Estimated by a model fitted to DFT

| formula | symmetry | case | theory | result |
|---|---|---|---|---|
| zircon-type HfSiO₄ | - | (Mo_Si + W_Si) complex | surrogate HSE06 hybrid DFT | complex binding energy ((Mo_Si–W_Si)[3-] from Mo_Si[-] + W_Si[2-], isolated defects minus complex) 0.49 eV |
| monoclinic HfO₂ | P2₁/c | (Al_Hf + Lu_Hf) complex | estimated HSE06 hybrid DFT | complex binding energy (neutral pair from neutral constituents, isolated defects minus complex) 1.52 eV |
| 2H-WSe₂ | - | (Re_W + Beᵢ) complex | ML-estimated HSE06 hybrid DFT | complex binding energy (Fermi level in the middle of the gap, isolated defects minus complex) 0.05 eV |
| hexagonal GaN | - | (Fᵢ + Feᵢ) complex | ML-HSE06 hybrid DFT | complex binding energy ((Fᵢ–Feᵢ)[0] from Fᵢ[-] + Feᵢ[+], isolated defects minus complex) 0.95 eV |
| monoclinic Ga₂O₃ | - | (Nb_Ga + Cuᵢ) complex | ML-HSE06 hybrid DFT | complex binding energy ((Nb_Ga–Cuᵢ)[2+] from Nb_Ga[+] + Cuᵢ[+], isolated defects minus complex) -0.13 eV |
| α-Al₂O₃ | R3̄c | (Hf_Al + Te_O) complex | ML-HSE06 hybrid DFT | complex binding energy ((Hf_Al–Te_O)[-] from Hf_Al[-] + Te_O[0], isolated defects minus complex) 1.12 eV |
| diamond cubic Si | Fd-3m | Ag on Si's site next to S on Si's site | ML-predicted HSE06 hybrid DFT | complex binding energy (neutral pair from neutral constituents, isolated defects minus complex) 2.43 eV |
| wurtzite BeO | - | (Ga_Be + Nᵢ) complex | estimated HSE06 hybrid DFT | complex binding energy (neutral pair from neutral constituents, isolated defects minus complex) 5.28 eV |
| molybdenite (MoS₂) | P6₃/mmc | (Ag_Mo + Nᵢ) complex | ML-estimated HSE06 hybrid DFT | complex binding energy (Fermi level at the valence band maximum, isolated defects minus complex) 0.69 eV |
| sinoite (Si₂N₂O) | - | (Sc_Si + Zr_Si) complex | ML-predicted HSE06 hybrid DFT | complex binding energy ((Sc_Si–Zr_Si)[0] from Sc_Si[0] + Zr_Si[0], isolated defects minus complex) 0.36 eV |
| α-SnO | - | Li on Sn's site next to Re on Sn's site | ML-HSE06 hybrid DFT | complex binding energy ((Li_Sn–Re_Sn)[2+] from Li_Sn[-] + Re_Sn[3+], isolated defects minus complex) 0.82 eV |
| 4H-SiC | - | (Bi_C + Ti_Si) complex | estimated HSE06 hybrid DFT | complex binding energy ((Bi_C–Ti_Si)[2+] from Bi_C[2+] + Ti_Si[0], isolated defects minus complex) 0.82 eV |
| zinc-blende SiGe | - | (Mg_Ge + P_Ge) complex, ordered alloy | ML-estimated HSE06 hybrid DFT | complex binding energy ((Mg_Ge–P_Ge)[+] from Mg_Ge[0] + P_Ge[+], isolated defects minus complex) 0.4 eV |
| 2H-AlN | - | (Ga_N + Y_Al) complex | ML-HSE06 hybrid DFT | complex binding energy ((Ga_N–Y_Al)[-] from Ga_N[-] + Y_Al[0], isolated defects minus complex) 0.33 eV |
| zinc-blende GaAs | F4̄3m | (Ge_Ga + Mn_Ga) complex | ML-estimated HSE06 hybrid DFT | complex binding energy (neutral pair from neutral constituents, isolated defects minus complex) 1.32 eV |
| monoclinic HfZrO₄ | Pc | (Fᵢ + Zrᵢ) complex, ordered alloy | estimated HSE06 hybrid DFT | complex binding energy (Fermi level at the host's own trapped hole's level, isolated defects minus complex) -0.14 eV |